* amorphous Ta41Te59: ML-r2SCAN with HSE06's shift (remark: a learned potential made the glass; this method failed a lab check) estimated Tauc gap 1.6 eV
* amorphous La67N33 oxynitride with 65% N: ML-r2SCAN with HSE06's shift (remark: a learned potential made the glass; this method failed a lab check) estimated Tauc gap 3.1 eV